Predictions of a model fitted to DFT for real and hypothetical materials (not first-principles results).

Calculations on monoclinic Na4CaMg3H12Pd2 in C2/c with ML-r²SCAN + spin-orbit coupling yield a conduction spin splitting of 0 meV.

With ML-r²SCAN + spin-orbit coupling, we obtain for monoclinic RbGa(NH2)4 in P21/c a conduction spin splitting of 0 meV.

Calculations on monoclinic AgCuSb2Te2S2 in Pm with ML-r²SCAN + spin-orbit coupling yield a conduction spin splitting of 48 meV.

Calculations on monoclinic CsTlCuBr3 in P21/m with ML-r²SCAN + spin-orbit coupling yield a conduction spin splitting of 0 meV.

With ML-r²SCAN + spin-orbit coupling, we obtain for tetragonal Sr2AgCuS2F2 in P-4m2 a conduction spin splitting of 0 meV.

Calculations on cubic Rb2TiW3O12 in P-43m with ML-r²SCAN + spin-orbit coupling yield a conduction spin splitting of 3 meV.

Calculations on rhombohedral Rb3Li2CuSb2 in R-3m with ML-r²SCAN + spin-orbit coupling yield a conduction spin splitting of 0 meV.

Calculations on triclinic LiAl2Sn2F15 in P-1 with ML-r²SCAN + spin-orbit coupling yield a conduction spin splitting of 0 meV.